# Surrogate-model predictions for possibly hypothetical materials

Crystal & Space group & System & Functional & Result \\
\hline
Zn3BeS4 & R3m & (11-20) surface & ML-RPBE & H adsorption energy (RPBE) 1.82 eV \\
AgCu₂SiS₄ (001) surface & I4̄2m & - & an ML model of the study of adsorption in HSE06+D4 (starting from r2SCAN's structures) & energy of adsorption of OH from the D4-corrected HSE06 hybrid functional 0.96 eV \\
Rh₂ZnB (100) surface & C222₁ & - & ML-RPBE & H adsorption energy (RPBE) -0.24 eV \\
Y₈Zn₂CdAg₄O₁₅ (010) surface & Cmm2 & - & an ML model of the study of adsorption in HSE06+D4 (starting from r2SCAN's structures) & energy change on hydrogen adsorption using the HSE06 hybrid functional with Grimme's D4 dispersion -0.57 eV \\
STe2Sn & Fm-3m & (110) surface & ML-RPBE & H adsorption energy (RPBE) 0.00 eV \\
Cu₂Ge₂Te₃ (031̄) surface & P1 & - & ML-RPBE & N adsorption energy (RPBE) 1.51 eV \\
NbAuZn (101) surface & I4mm & - & an ML model of the study of adsorption in HSE06 (starting from r2SCAN's structures) & E_ads(H) from HSE06 -0.72 eV \\
ScTiAs₂ (110) surface & P4/mmm & - & ML-BEEF-vdW, on RPBE's structures & BEEF-vdW oxygen adsorption energy E_ads -0.35 eV \\